Surrogate-model predictions (not calculations)

Crystal & Method & Shortest nearest-neighbour distance across the interface [Å] \\
\hline
CuSbS$_2$ (001) on top of MgI$_2$ (0001) & ML-r2SCAN+rVV10 & 3.6 \\
NbAu$_2$ (10$\bar{1}$0) on top of ScAlN$_2$ (010) [wurtzite (10-10)] & ML-r2SCAN+rVV10 & 2.0 \\
Mg (0001) on top of RuS$_2$ (100) & ML-r2SCAN+rVV10 & 2.4 \\
Ca$_3$WO$_6$ (10$\bar{1}$) on top of La$_2$O$_2$Te (102), fit 2 & ML-r2SCAN+rVV10 & 2.2 \\
MgS (100) on top of NbRu (110) & ML-r2SCAN+rVV10 & 2.5 \\
P-3m1 Rb2PtC2(10-10) on P6/mmm YCu5(0001) & ML-r2SCAN+rVV10 & 2.5 \\
Ac (111) on top of BaTiF$_6$ (10$\bar{1}$0) & ML-r2SCAN+rVV10 & 2.5 \\
MgAs$_4$ (100) on top of KCl (100), fit 3 & ML-r2SCAN+rVV10 & 2.5 \\
CoO (100) on top of AlInP$_2$ (100) [zincblende (110)] & ML-r2SCAN+rVV10 & 1.8 \\
Cmcm VB(010) on P63/mmc MoSe2(0001) & ML-r2SCAN+rVV10 & 2.4 \\
Ti (0001) on top of Ca$_3$Ti$_2$O$_7$ (100) & ML-r2SCAN+rVV10 & 1.9 \\
TaAs$_2$ (20$\bar{1}$) on top of YZn (100) & ML-r2SCAN+rVV10 & 2.7 \\
Pnma MoO3(100) on P-43m Ag3TaTe4(110), fit 2 & ML-r2SCAN+rVV10 & 2.1 \\
Ag$_2$GeO$_3$ (010) on top of CdP$_2$ (010) & ML-r2SCAN+rVV10 & 2.1 \\
Pm-3m TiIr3(110) on Fd-3m Si(100), fit 2 & ML-r2SCAN+rVV10 & 2.3 \\
In$_4$Sn$_3$O$_{12}$ (001) on top of InGaO$_3$ (0001) & ML-r2SCAN+rVV10 & 1.8 \\